Q: What does ML-r²SCAN+rVV10 give for monoclinic ZnSnCsSiAs3 (space group C2/m, no. 12)?
A: The shear modulus is 15.8 GPa.